# Estimates from a network trained on simulations for possibly hypothetical materials

We ran ML-r2SCAN+rVV10 on Ru(0001) on YAlO3(001) (orthorhombic perovskite structure) (remark: this method failed a lab check) and found that its ideal work of separation (W_sep) is 1.72 J/m². We ran ML-r2SCAN+rVV10 on CoAl(110) on LaGaO3(120) (orthorhombic perovskite structure) (remark: this method failed a lab check) and found that its ideal work of separation (W_sep) is 1.52 J/m². We ran ML-r2SCAN+rVV10 on the CoAl (110)–Mg₂SiO₄ (100) interface (remark: this method failed a lab check) and found that its ideal work of separation (W_sep) is 0.94 J/m². When the Sb (0001)–TeO₂ (100) interface is calculated with ML-r2SCAN+rVV10 (remark: this method failed a lab check), the ideal work of separation (W_sep) is 0.21 J/m². When Ni(111) on SrF2(110) (fluorite structure) is calculated with ML-r2SCAN+rVV10 (remark: this method failed a lab check), the ideal work of separation (W_sep) is 0.54 J/m². When the Ga (010)–CdF₂ (110) interface is calculated with ML-r2SCAN+rVV10 (remark: this method failed a lab check), the ideal work of separation (W_sep) is 1.06 J/m². We ran ML-r2SCAN+rVV10 on the Pt₃Sn (111)–Ta-terminated Ta₂N (0001) interface (remark: this method failed a lab check) and found that its ideal work of separation (W_sep) is 5.09 J/m². When the RuAl (110)–corundum-structured Ga₂O₃ (0001) interface is calculated with ML-r2SCAN+rVV10 (remark: this method failed a lab check), the ideal work of separation (W_sep) is 1.50 J/m². We ran ML-r2SCAN+rVV10 on the Ce (111)–ZnTiO₃ (0001) interface (remark: this method failed a lab check) and found that its ideal work of separation (W_sep) is 2.22 J/m². We ran ML-r2SCAN+rVV10 on Ni(001) on TiSi2(001) (C54 structure) (remark: this method failed a lab check) and found that its ideal work of separation (W_sep) is 4.73 J/m². We ran ML-r2SCAN+rVV10 on the Bi (0001)–KCl (001) interface (remark: this method failed a lab check) and found that its ideal work of separation (W_sep) is 0.19 J/m². When RuAl(110) on VN(110) (rock salt structure) is calculated with ML-r2SCAN+rVV10 (remark: this method failed a lab check), the ideal work of separation (W_sep) is 3.77 J/m².